Properties predicted by machine learning for materials that may not exist.

YAl0.5Sc0.5O3/CaZr0.75Ti0.25O3 heterojunction grown on PbHfO3(001)
functional: an ML model of a dielectric-dependent hybrid+SOC
remark: this method failed a lab check
hole barrier from the first layer into the second: 0.26 eV

Ca0.5Pb0.5HfO3/SrZr0.75Hf0.25O3 heterojunction grown on SrSnO3(001)
functional: an ML model of a dielectric-dependent hybrid+SOC
remark: this method failed a lab check
hole barrier from the first layer into the second: 1.51 eV

β-Al1.5Ga0.5O3/β-Ga2O3 on β-Al0.75In0.5Ga0.75O3(−201)
functional: an ML model of a dielectric-dependent hybrid+SOC
remark: this method failed a lab check
hole barrier from the first layer into the second: -0.33 eV

β-Al0.25In0.25Ga1.5O3/β-Al0.5Ga1.5O3 on β-Al0.75In0.25GaO3(−201)
functional: an ML model of a dielectric-dependent hybrid+SOC
remark: this method failed a lab check
hole barrier from the first layer into the second: 0.14 eV

Ca0.5Pb0.5Hf0.25Sn0.75O3/Ca0.5Pb0.5SnO3 on SrTiO3(001)
functional: an ML model of a dielectric-dependent hybrid+SOC
remark: this method failed a lab check
hole barrier from the first layer into the second: 0.07 eV

β-Al1.25In0.25Ga0.5O3/β-Al1.5In0.25Ga0.25O3 on β-AlGaO3(−201)
functional: an ML model of a dielectric-dependent hybrid+SOC
remark: this method failed a lab check
hole barrier from the first layer into the second: 0.07 eV

PbSnO3/KTaO3 heterojunction grown on LaInO3(001)
functional: an ML model of a dielectric-dependent hybrid+SOC
remark: this method failed a lab check
hole barrier from the first layer into the second: 0.36 eV

AgNbO3/AgTa0.75Nb0.25O3 on LSAT(001)
functional: an ML model of a dielectric-dependent hybrid+SOC
remark: this method failed a lab check
hole barrier from the first layer into the second: 0.22 eV